compound; space group; theory; reflectance (633 nm) [%]
LaIr2Ga2B; P4/mmm; ML-DFT (r2SCAN); 44.1